Estimates, from a fitted model

Columns: ML-estimated lattice constant a [Angstrom]; ML-estimated room-temperature thermal conductivity [W/mK]
P4/mmm KP4O6, 7.57 3.24
P4/nmm PbFBr0.8I0.2, 4.344 0.53
R-3m Cs2MgZnF6, 6.198 1.50
P6_3/mmc VZnAlIr, 5.622 6.3
I4/mcm Ba2.97Sr0.03VO4.8, 7.82 1.36
P-62m DyTiGa, 5.476 3.65
R-3m La1.2Ba0.135Sr2.565IrO7.35, 6.38 1.75
P4_2/mnm Cr0.19Re0.81O2, 4.738 9.0